Estimates for ideal, clean interfaces

estimated r²SCAN+rVV10 run on Pd₇Se₂ (101̄)/GeS (001) interface (remark: this method failed a lab check: work of separation) finished: W_sep = 1.42 J m-2
estimated r²SCAN+rVV10 run on Immm Li2PdO2(011) on P42/mnm MnF2(101) finished: W_sep = 0.87 J m-2
estimated r²SCAN+rVV10 run on SiC (111)B [F4̄3m]/Cs₂GeF₆ (111) interface finished: W_sep = 0.81 J m-2
estimated r²SCAN+rVV10 run on Tm (0001)/Ra (100) interface finished: W_sep = 1.12 J m-2
estimated r²SCAN+rVV10 run on BaPd (010)/NaF (100) interface (remark: this method failed a lab check: work of separation) finished: W_sep = 0.33 J m-2
estimated r²SCAN+rVV10 run on Ac₂O₃ (011̄1)/cubic HfO₂ (111) interface finished: W_sep = 1.38 J m-2
estimated r²SCAN+rVV10 run on C2/m Ni3Sn4(001) on P4/nmm PaAs2(001) finished: W_sep = 1.46 J m-2
estimated r²SCAN+rVV10 run on CdAs₂ (100)/CaCd₂Sb₂ (0001) interface finished: W_sep = 0.85 J m-2
estimated r²SCAN+rVV10 run on NbAs (001)/Cr₃C₂ (001) interface finished: W_sep = 4.47 J m-2
estimated r²SCAN+rVV10 run on P63/mmc Be(0001) on Fd-3m ZrMo2(111) finished: W_sep = 4.23 J m-2
estimated r²SCAN+rVV10 run on Pd₇Se₄ (010)/LaSe (100) interface finished: W_sep = 2.33 J m-2
estimated r²SCAN+rVV10 run on P6322 Ni3N(0001) on P-421m BaTe3(100) (remark: this method failed a lab check: work of separation) finished: W_sep = 2.34 J m-2